Machine-learning estimates (not calculations)

When Ca2Pt2ZnSn3 [Cm, No. 8] is calculated with ML-r2SCAN, the interband ε2 (0.5 eV) is 42.4. When La8Sb3AsSe4 [R-3m, No. 166] is calculated with ML-r2SCAN+rVV10, the interband ε2 (0.5 eV) is 8.0. We ran ML-r2SCAN on TiPd2Au [Fm-3m] and found that its interband ε2 (0.5 eV) is 35.1. When Nb2Rh5Pt2 [C2/m, No. 12] is calculated with ML-r2SCAN, the interband ε2 (0.5 eV) is 129. We ran ML-r2SCAN on CdInCoIr [I4mm, No. 107] and found that its interband ε2 (0.5 eV) is 41.5. We ran ML-r2SCAN+rVV10 on La4SbTeCl2 [Imma, No. 74] and found that its interband ε2 (0.5 eV) is 44.6. We ran ML-r2SCAN on Ba8Mg12Mn3Sn16Rh [F-43m, No. 216] and found that its interband ε2 (0.5 eV) is 20.2. We ran ML-r2SCAN+rVV10 on Hf15Sc5Si4Bi16 [Immm, No. 71] and found that its interband ε2 (0.5 eV) is 49.